Estimates, from a fitted model

Columns: ML-estimated band gap [eV]; ML-estimated tensile modulus [GPa]; ML-estimated linear thermal expansion coefficient [10⁻⁶/K]; ML-estimated melting point T_m [K]; ML-estimated atomic volume [Å³]
HfO1.2S0.8 = 3.79 180 6.1 2365 14.39
GeIn2Se6Sr = 2.05 45 12 1134 27.3
TmP4.99As0.01O14 = 7.44 75 14 1091 13.10
Hg0.97Zn0.03S = 1.39 38 12 942 24.2
NiO1.96In0.04 [Pa-3, cubic] = 0.78 160 8 1338 9.84
Mg0.35Ga1.65O3 = 5.20 180 6.0 1981 11.19
AgCd2InSe4 = 1.14 40 4.0 1259 27.7
Rb2CaAs2S7 = 2.36 26 26 808 27.3
AsRbS4Sr = 2.85 28 24 1005 27.7
KSr3.94Ba0.06B3O9 = 5.33 76 14 1682 13.95
Au2S2Sr = 2.44 38 15 1298 24.1
SiB6N [Cmce] = 2.60 400 5.4 1936 8.45
SrCs2GeSe4 = 2.66 24 26 1171 34.5
C2N2NiO2 = 3.43 66 15 868 11.90
K1.4Na0.6TeSe3 = 1.77 21 30 691 31.3
ClO8S3Sr3 = 5.40 63 19 1193 15.79
Gd2O14SSi4 = 6.94 120 8.0 1548 12.77
I6K2Zr = 2.22 15 35 897 41.4
ScCu3S1.2Se1.8 = 0.78 90 14 1329 17.68
BiNaOS = 1.46 60 20 1041 19.52
KCuSiSe3 = 2.16 34 22 944 25.4
ZnB3As3O10 = 4.63 71 16 895 12.44
Ge2Rb2S6Zn = 3.06 33 21 980 26.3
Al4CdAs4O = 1.81 90 5.7 1596 21.1